Machine-learning estimates, not calculations

Within ML-predicted HSE, a complex of As at the Si position and Fe at the Si position (As_Si–Fe_Si) in α-quartz O2Si (remark: shallow levels aren't counted) is found to have a (0/+) level's depth below the conduction band minimum of 6.66 eV. A complex of Ba at the Hf position and Br at the O position (Ba_Hf–Br_O) in monoclinic HfO2 [P21/c] was studied in ML-estimated HSE, where its pair binding energy for Fermi level at the conduction band minimum (positive means attraction) equals 0.73 eV. A complex of Hf at the Al position and the Li interstitial (Hf_Al–Li_i) in AlN was studied in surrogate HSE, where its pair binding energy for neutral defects (positive means attraction) equals 1.49 eV. Within ML-predicted HSE, Cl on O's site next to interstitial C in monoclinic ZrO2 [P21/c] (remark: shallow levels aren't counted) is found to have a (2+/5+) level relative to the valence band maximum of 2.68 eV. A complex of the K interstitial and the Ni interstitial (K_i–Ni_i) in Si was studied in estimated HSE, where its pair binding energy for Fermi level at the valence band maximum (positive means attraction) equals 0.04 eV. Within surrogate HSE, a complex of C at the O position and La at the In position (C_O–La_In) in c-In2O3 (remark: shallow levels aren't counted) is found to have a (2+/4+) level relative to the valence band maximum of 2.21 eV. A complex of Se at the C position and the C vacancy (Se_C–V_C) in 4H-CSi was studied in ML-HSE (remark: shallow levels aren't counted), where its (-/0) level relative to the valence band maximum equals 3.03 eV. Within ML-HSE, Ga on La's site next to Mo on La's site in hexagonal La2O3 [P-3m1] (remark: shallow levels aren't counted) is found to have a (-/0) level relative to the valence band maximum of 4.27 eV. A complex of F at the P position and Si at the In position (F_P–Si_In) in InP was studied in ML-HSE, where its pair binding energy for F_P^2+ + Si_In^+ → (F_P-Si_In)^3+ (positive means attraction) equals -0.17 eV. Within ML-HSE, a complex of Si at the Ga position and the Li interstitial (Si_Ga–Li_i) in AsGa (remark: shallow levels aren't counted) is found to have a (0/2+) level relative to the valence band maximum of 1.22 eV. Within surrogate r²SCAN, vanadium migration by the interstitial mechanism in BAs [F-43m] (zinc-blende, charge -1) is found to have a migration barrier of 2.42 eV. Within ML-predicted HSE, a complex of I at a substitutional site and a native C interstitial (I_C–C_i) in diamond (C) is found to have a pair binding energy for neutral defects (positive means attraction) of 5.3 eV. A complex of Nb at the Ti position and Si at the O position (Nb_Ti–Si_O) in anatase O2Ti [I41/amd] was studied in ML-HSE, where its pair binding energy for neutral defects (positive means attraction) equals 0.78 eV. Within ML-estimated HSE, a complex of Y at the Ga position and the O interstitial (Y_Ga–O_i) in GaN is found to have a pair binding energy for neutral defects (positive means attraction) of 0.54 eV. Within estimated HSE, Be on Al's site next to Fe on Al's site in α-Al2O3 [R-3c] is found to have a pair binding energy for Be_Al^- + Fe_Al^- → (Be_Al-Fe_Al)^2- (positive means attraction) of -0.3 eV. Within ML-estimated HSE, a complex of Br at the O position and N at the O position (Br_O–N_O) in monoclinic GaInO4Zn [P2/m] (alloy with ordered site occupancy) is found to have a pair binding energy for Br_O^+ + N_O^- → (Br_O-N_O)^0 (positive means attraction) of 0.61 eV. A complex of Be at the Si position and the H interstitial (Be_Si–H_i) in tetragonal O4SiZr [I41/amd] was studied in estimated HSE (remark: shallow levels aren't counted), where its (+/2+) level relative to the valence band maximum equals 0.07 eV. Within estimated r²SCAN, interstitial B diffusion in trigonal GeO2 [P3121] (α-quartz, q = +3) is found to have a migration barrier of 0.85 eV. Within ML-HSE, a complex of S at the O position and Ti at the Zr position (S_O–Ti_Zr) in monoclinic ordered Hf0.5Zr0.5O2 [Pc] (alloy with ordered site occupancy) is found to have a pair binding energy for S_O^0 + Ti_Zr^2- → (S_O-Ti_Zr)^2- (positive means attraction) of 0.65 eV. A complex of Ge at the La position and antisite O on the Al sublattice (Ge_La–O_Al) in rhombohedral perovskite AlLaO3 was studied in ML-predicted HSE, where its pair binding energy for Ge_La^- + O_Al^- → (Ge_La-O_Al)^2- (positive means attraction) equals 1.13 eV. Within ML-predicted HSE, diffusion of the I_N-V_N complex in hexagonal N4Si3 [P63/m] (β-phase, q = +3) is found to have a migration barrier of 4.94 eV. Within ML-r²SCAN, interstitial W diffusion in tetragonal OSn [P4/nmm] (tetragonal, q = +6) is found to have a migration barrier of 1.59 eV. A complex of F at the O position and Mg at the Hf position (F_O–Mg_Hf) in tetragonal HfO4Si [I41/amd] was studied in estimated HSE, where its pair binding energy for Fermi level at the valence band maximum (positive means attraction) equals 0.28 eV. Within surrogate HSE, a complex of B at the Ga position and Cd at the Ga position (B_Ga–Cd_Ga) in β-Ga2O3 is found to have a pair binding energy for Fermi level in the middle of the gap (positive means attraction) of 0.29 eV. A complex of Mg at the Cu position and the Be interstitial (Mg_Cu–Be_i) in cuprite Cu2O was studied in surrogate HSE, where its pair binding energy for Fermi level at the valence band maximum (positive means attraction) equals -1.58 eV. Within estimated HSE, a complex of Fe at the Si position and Ga at the N position (Fe_Si–Ga_N) in sinoite (N2OSi2) (remark: shallow levels aren't counted) is found to have a (2+/3+) level's depth below the conduction band minimum of 6.31 eV.